Machine-learning estimates, not calculations

Crystal, System, Method, Binding energy of the 0 complex [eV]
monoclinic HfO2, Si-on-Hf substitution immediately neighbouring substitutional Sc on the Hf site, ML-estimated HSE06, 0.54